Values estimated by a neural network for real and hypothetical materials (not calculations):

crystal, method, remark, formation energy per atom (E_form) [eV atom⁻¹]
a-MgHfTiOx (Mg:Hf:Ti = 34:34:32), ML-r2SCAN+rVV10, a learned potential made the glass, -3.4
"a-Zr–Si–As–Te (10 at.% Zr, 38 at.% Si, 4 at.% As and 48 at.% Te)", ML-r2SCAN+rVV10, a learned potential made the glass, -0.1
"a-Si-Hf-O-N (cation ratio Si:Hf = 82:18, N/(N+O) = 0.36)", ML-r2SCAN+rVV10, a learned potential made the glass, -2.3
amorphous Sn44Ga42Zn14 oxide, ML-r2SCAN+rVV10, a learned potential made the glass, -1.8
"a-As–Sb–Se–S (11 at.% As, 12 at.% Sb, 54 at.% Se and 23 at.% S)", ML-r2SCAN+rVV10, a learned potential made the glass, 0.0
a-ZrNbBOx (Zr:Nb:B = 59:30:11), ML-r2SCAN+rVV10, a learned potential made the glass, -3.3
a-InScGaGeOx (In:Sc:Ga:Ge = 39:26:18:17), ML-r2SCAN+rVV10, a learned potential made the glass, -2.3
amorphous Nb52La26Mg22 oxide, ML-r2SCAN+rVV10, a learned potential made the glass, -3.2
"a-Si0.639C0.072N0.289:H (17 at.% H, 2.569 g/cc)", ML-r2SCAN+rVV10, a learned potential made the glass, -0.3
amorphous As33Te57Se10, ML-r2SCAN+rVV10, a learned potential made the glass, 0.1
"a-Si-Hf-B-O-N (cation ratio Si:Hf:B = 77:19:4, N/(N+O) = 0.22)", ML-r2SCAN+rVV10, a learned potential made the glass, -2.6
"a-Ge–Sb–Te (8 at.% Ge, 18 at.% Sb and 74 at.% Te)", ML-r2SCAN+rVV10, a learned potential made the glass, 0.1
"NiC metallic glass (atomic ratio Ni:C = 70:30, 2.531 g/cc)", ML-r2SCAN+rVV10, a learned potential made the glass, 0.3
"Fe–Hf–Ni metallic glass (54 at.% Fe, 25 at.% Hf and 21 at.% Ni)", ML-r²SCAN, a learned potential made the glass, -0.1
amorphous Sb7Se87Te6, ML-r2SCAN+rVV10, a learned potential made the glass, 0.1
"a-Al-B-O-N (cation ratio Al:B = 80:20, N/(N+O) = 0.67)", ML-r2SCAN+rVV10, a learned potential made the glass, -1.8